Estimated by a model fitted to DFT

crystal	symmetry	system	method	remark	result
C-type Sc2O3	-	Lu at a site normally held by Sc with La at a site normally held by Sc as its nearest neighbour	ML-predicted HSE06	shallow levels aren't counted	(0/-2) level measured from the valence band maximum 5.61 eV
monoclinic HfO2	P21/c	nearest-neighbor pair of interstitial oxygen and lanthanum on the hafnium site	surrogate HSE06	shallow levels aren't counted	location of ε(-1/-3) above the valence band edge 2.69 eV
wurtzite GaN	P63mc	interstitial Be next to interstitial vanadium (V, which isn't a vacancy)	ML-estimated HSE	shallow levels aren't counted	transition level above valence band (+3/+2) 1.78 eV
C	Fd-3m	complex of an extra, interstitial carbon atom and a fluorine interstitial	surrogate HSE06	shallow levels aren't counted	ε(0/-1) above the valence band maximum 2.34 eV
cubic Y2O3	Ia-3	1NN complex of Si substituting for O with a single S atom replacing O	ML-estimated HSE06	shallow levels aren't counted	ε(+8/+6) referenced to the valence band edge 0.31 eV
α-Al2O3	-	Be on Al's site next to interstitial O	surrogate HSE06	shallow levels aren't counted	transition level above valence band (+1/0) 1.16 eV
β-Si3N4	-	Hf on Si's site next to Li on Si's site	ML-estimated HSE06	shallow levels aren't counted	+1/0 ionization level above the VBM 0.31 eV
HfZrO4	Pc	single F atom replacing O next to Cd at a site normally held by Hf, an ordered alloy	ML-estimated HSE06	shallow levels aren't counted	ε(-1/-3) above the valence band maximum 5.25 eV
hafnon, HfSiO4	-	Fe on Si's site next to Sr on Si's site	ML-estimated HSE06	shallow levels aren't counted	E(-1/-2) − E_VBM 2.36 eV
α-quartz SiO2	-	Te-on-O substitution in the first coordination shell of the Fe_Si substitutional defect	surrogate HSE06	shallow levels aren't counted	transition level above valence band (+3/+2) 0.2 eV
β-Ga2O3	C2/m	Ta at a site normally held by Ga as a nearest neighbour of N at a site normally held by O	ML-predicted HSE06	shallow levels aren't counted	+2/+1 level, VBM-referenced 1.03 eV
diamond cubic Si	Fd-3m	1NN complex of the Ta_Si substitutional defect with the C_Si substitutional defect	estimated HSE06	shallow levels aren't counted	ε(0/-1) referenced to the valence band edge 1.11 eV
3C-SiC	-	Te in place of one C atom beside Lu replacing a C atom	surrogate HSE06	shallow levels aren't counted	transition level for +4/+3 relative to the VBM 0.01 eV
rutile GeO2	P42/mnm	Lu_Ge-V_Ge complex	ML-estimated HSE06	shallow levels aren't counted	(+1/0) level measured from the valence band maximum 0.62 eV
monoclinic ZrO2	-	silicon at a zirconium site paired with a Mn_i interstitial	ML-estimated HSE06	shallow levels aren't counted	ε(-1/-2) referenced to the valence band edge 4.96 eV
tetragonal SrTiO3	I4/mcm	one Cu atom in an interstitial position and substitutional Y on the Ti site side by side	estimated HSE06	shallow levels aren't counted	+1/0 level relative to the VBM 1.64 eV